The following values are all machine-learning estimates of the named functional's results, rather than calculations or measurements. Some random noise has been added.

If estimated r2SCAN is used for substitutional Sn on the Si site at the interface between Os and Si(110) (remark: an idealized interface), the resulting interface segregation energy is about -0.4 eV.
As for an interstitial Cr atom at an interface site in the amorphous Y0.9Hf0.1O1.55/SiGe3(001) stack (remark: an idealized interface; a learned potential made the glass), the bulk-to-interface transfer energy (dopant energy at the best interface site minus that in the semiconductor) with estimated r2SCAN comes out at about -1.4 eV.
At the estimated r2SCAN level, the interfacial segregation energy (energy at the preferred interface site, taking the semiconductor interior as zero) for the RhSi/Ge(001) interface with the Ti interstitial (remark: an idealized interface) is -2.2 eV.
If estimated r2SCAN is used for Sn at a site normally held by Si at the boundary between SiGe(001) and a film of RhSi (FeSi type) (remark: an idealized interface), the resulting segregation energy (minimum dopant energy over interface sites minus its energy within the semiconductor) is 0.1 eV.
Within estimated r2SCAN, the segregation energy (final minus initial energy as the dopant leaves the semiconductor interior for the best interface site) for the ErSi/Ge(110) interface with one P atom in place of a host Ge atom (remark: an idealized interface) comes to about -1.6 eV.
Entry for a single Sb atom replacing Si where ScCu meets Si(001) (remark: an idealized interface): estimated r2SCAN segregation energy (dopant energy at the best interface site minus that inside the semiconductor) = -0.8 eV.
Note on the PtAl2 (relaxed from COD 9009032)/Si(110) heterointerface hosting an extra W atom between lattice sites (remark: an idealized interface): segregation energy (minimum dopant energy over interface sites minus its energy within the semiconductor) with estimated r2SCAN is -3.1 eV.
Applied to a single B interstitial at the junction of CaAl2 and Si(111) (remark: an idealized interface), estimated r2SCAN gives the minimum segregation energy (interface minus semiconductor interior, at the most favourable site) as about -2.5 eV.
As for an interstitial W atom at the boundary between SiGe(110) and a film of TaSi2 (remark: an idealized interface), the interfacial segregation energy with estimated r2SCAN comes out at about -3.5 eV.
Within the estimated r2SCAN approximation, the segregation energy (final minus initial energy as the dopant leaves the semiconductor interior for the best interface site) for the S-on-Ge substitution sitting between the ZrSi (FeB type) film and the Ge(001) surface (remark: an idealized interface) takes the value -3.30 eV.
If you need the best-site segregation energy (interface minus semiconductor interior) for the vanadium interstitial located at the SiGe(110)/Ti5Ge3 boundary (remark: an idealized interface), estimated r2SCAN gives -1.8 eV.
Property: segregation energy (best interface site versus semiconductor bulk, negative values favour pile-up); system: the Na_i defect at the boundary between Ge(001) and a film of amorphous Zr0.8Sc0.2O1.9 (remark: an idealized interface; a learned potential made the glass); estimated r2SCAN value: -3.31 eV.
In estimated r2SCAN, the interfacial dopant segregation energy associated with the WGe2/Si(001) heterointerface hosting an extra H atom between lattice sites (remark: an idealized interface) is about -0.9 eV.
Estimated segregation energy (final minus initial energy as the dopant leaves the semiconductor interior for the best interface site) for substitutional Zn on the Ge site at the buried interface of amorphous SiO2-covered Ge(001) (remark: an idealized interface; a learned potential made the glass) (estimated r2SCAN): about -0.67 eV.
In this work, the segregation energy (dopant energy at the best interface site minus that inside the semiconductor) for HfGe on Ge(110) with an interstitial Zr atom at the interface (remark: an idealized interface) at the estimated r2SCAN level is about -2.23 eV.
Note that the estimated r2SCAN interface segregation energy (referenced to the dopant inside the semiconductor, negative if the best interface site attracts it) for the TiN/Ge(110) heterointerface hosting the Be-on-Ge substitution (remark: an idealized interface) is about -0.5 eV.
